Estimated by a model fitted to DFT

Compound; Symmetry; System; Method; Remark; Result
wurtzite BeO; -; Cl_{O}–S_{O} pair; ML-predicted HSE06; -; binding energy of the complex (EF at the CBM, positive if bound) 0.24 eV
h-BN; P63/mmc; Br on N's site next to Y on B's site; ML-HSE06; -; binding energy of the complex ((Br_{N}-Y_{B})⁻ from Br_{N}⁰ + Y_{B}⁻, positive if bound) 1.56 eV
baddeleyite-type HfO₂; -; Ba_{Hf}–Nᵢ pair; ML-HSE06; shallow levels aren't counted; (+/0) CTL above the VBM 1.65 eV
4H-SiC; -; As_{C}–Bi_{C} pair; ML-predicted HSE06; shallow levels aren't counted; (2+/0) CTL above the VBM 2.22 eV
beta-Si₃N₄; -; Mn_{Si}–Oᵢ pair; surrogate HSE06; -; binding energy of the complex (EF at the CBM, positive if bound) -1.29 eV
2H-MoS₂; P6₃/mmc; F_{S}–Sb_{Mo} pair; surrogate HSE06; shallow levels aren't counted; (0/-) CTL above the VBM 1.08 eV
beta-Ga2O3; C2/m; interstitial N next to interstitial N; surrogate HSE06; shallow levels aren't counted; (+/0) CTL above the VBM 2.02 eV
zincblende InP; F4̄3m; Cl_{P}–Ga_{P} pair; ML-estimated HSE06; shallow levels aren't counted; (3+/2+) CTL above the VBM 0.02 eV